Compound, Space group, System, Functional, Result
RbAl2GeAs, #8, temperature: 300, ML-r2SCAN+rVV10, "κL (avg., isotopically pure, 300 K, r2SCAN-BTE) 4 W/(m·K)"
K3TlO2, #62, -, ML-r²SCAN, bulk modulus B 26 GPa